# Machine-learning estimates for real and hypothetical materials (not first-principles results)

With ML-r2SCAN meta-GGA, we obtain for PtGa2 on β-Ga2O3(001) an interface energy of 1.29 J/m².